ML-r2SCAN+rVV10 shifted to the HSE06 gap predicts that lead tetrabromide (P21/c) has an ideal solar cell efficiency η (thickness L = 0.5 μm, direct absorption) of 17 %. ML-r2SCAN meta-GGA predicts that Ba2IrAuAl4 (Amm2) has an optical reflectivity R at 633 nm of 52 %.